Output of a DFT surrogate for materials that may not exist.

Within ML-r²SCAN, H in Al at 550 K is found to have a segregation free energy at grain boundaries (ΔF_seg) of -0.20 eV. La4Ge3Te8S4 in No. 5 was studied in ML-r²SCAN, where its E_form equals -1.21 eV per atom. Within ML-HSE, Mg3CoO4 in No. 166 is found to have an ε_∞ of 3.41. CaZn2GeSi in No. 129 was studied in ML-r²SCAN, where its B_0 equals 72 GPa. Within ML-r²SCAN, Ag2CuTeS4 in No. 82 is found to have a shear modulus G of 10.4 GPa. A neutral S-site vacancy in CeEr3S6 in No. 11 (μ_S at the S-rich limit) was studied in ML-r²SCAN+rVV10, where its defect formation energy equals 4.19 eV. Within ML-r²SCAN, Co3Zr on amorphous ZrO2 (remark: a learned potential made the glass; this method failed a lab check) is found to have an effective metal work function of 3.96 eV. Within ML-RPBE, a (111)-oriented surface of CaHfO4 in No. 15 is found to have a RPBE adsorption energy of Cl of 0.09 eV. Within an ML model of the study of a defect (r²SCAN, against HSE06's band edges), interstitial Br in SiB3 in Imma (remark: further charges may be stable) is found to have a defect formation energy E_f (E_F at midgap, most favorable chemical potentials) of 4.67 eV. MnTi2(CrO4)3 in No. 167 was studied in ML-r²SCAN, where its effective mass of holes equals 3.20 m_0. Within ML-HSE, In at the Cd position in Cu2CdGeTe2Se2 in No. 5 (remark: further charges may be stable) is found to have a (0/1+) charge transition level above the VBM of 0.77 eV. Within ML-r²SCAN+rVV10, BaHfSe2S in I222 is found to have an effective mass of electrons of 0.31 m_0. Within ML-r²SCAN+rVV10 with HSE06 band edges, cubic BAs(110) covered by TiO2(110) [P4_2/mnm] is found to have a valence band offset (TiO2 relative to BAs) of -2.63 eV. Within ML-r²SCAN, Sm3Ta2Al3O14 in No. 215 is found to have a static ε_r of 22.6. Within ML-r²SCAN+rVV10, LaPrF6 in No. 150 is found to have an effective mass of electrons of 31 m_0. Si and In on each other's sites in In4Si in P4/nbm (charge: 0) was studied in ML-r²SCAN, where its antisite pair formation energy (nearby sites) equals 0.65 eV. Within ML-HSE06 + spin-orbit coupling, the interface of Hg0.625Zn0.375S0.8125Te0.1875 with Si0.25Ge0.75, pseudomorphic on Ge(110) (remark: this method failed a lab check) is found to have a conduction band offset (Si0.25Ge0.75 relative to Hg0.625Zn0.375S0.8125Te0.1875) of 0.76 eV. Within ML-r²SCAN with HSE06 band edges, CdSe(0001) contacted by TiNi2Ga (remark: this method failed a lab check) is found to have a Φ_Bn of -0.48 eV. Within an ML model of a dielectric-dependent hybrid + spin-orbit coupling, the interface of LaLuO3 with Sr0.5Pb0.5Sn0.75Ti0.25O3, pseudomorphic on Sr0.5Pb0.5Sn0.75Ti0.25O3(001) (remark: this method failed a lab check) is found to have a valence band offset (LaLuO3 relative to Sr0.5Pb0.5Sn0.75Ti0.25O3) of -0.07 eV. Y on Al's site in Y3Al3Si2O13 in Pnma was studied in ML-r²SCAN with HSE06 band edges (remark: further charges may be stable), where its (1−/0) charge transition level above the VBM equals 6.75 eV. Zn2SiO4 in I-42m was studied in ML-HSE, where its predicted electronic band gap equals 4.71 eV. WP metallic glass (atomic ratio W:P = 84:16) was studied in ML-r²SCAN (remark: a learned potential made the glass), where its energy of formation equals 0.24 eV per atom. Al0.6Y0.4O1.5/SiGe3 was studied in ML-r²SCAN with hybrid band edges (remark: a learned potential made the glass; this method failed a lab check), where its conduction-band offset ΔE_c (barrier for electrons) equals 2.48 eV. Within ML-r²SCAN, a neutral vanadium-site vacancy in AuVSe2 in No. 194 (μ_V at the V-rich limit) is found to have a defect formation energy of 4.07 eV.